Output of a DFT surrogate for real and hypothetical materials:

ML-GGA-PBEsol gives the (110) surface of titanium vanadium gallium nitride (TiV3Ga2N2) in Cmmm an E_surf of 2.04 J/m².

ML-r2SCAN with HSE06 band edges gives the point defect La(Sb) in Tl2LaSbS4 in C2 (remark: further charges may be stable) an E(0/-) - E_VBM of 1.51 eV.

ML-HSE gives sodium rhodium carbide (Na2RhC6) in P4/mmm (remark: without LO-TO splitting) a highest-frequency Γ mode without LO–TO splitting of 2078 cm-1.

ML-r²SCAN predicts that largely disordered PbZn/amorphous ZrO2 (remark: a learned potential made the glass) has a rigid work of separation of 0.49 J/m².

ML-r2SCAN+rVV10 gives the (100) surface of Y2HfSnTe6 in Fdd2 an E_surf of 0.42 J/m².

an ML model of the study of adsorption in HSE06 (starting from r2SCAN+rVV10's structures) gives perovskite CaRuO3(010) a HSE06 adsorption energy of H of -0.97 eV.

ML-HSE06+D3 gives rubidium tin sulfide (Rb4SnS4) in P-43n an estimated band gap of 3.62 eV.

an ML model of a learned potential predicts that Si–La–O–N glass (24.4 at.% Si, 13.1 at.% La, 50.6 at.% O and 11.9 at.% N) has a ρ of 4.07 g cm⁻³.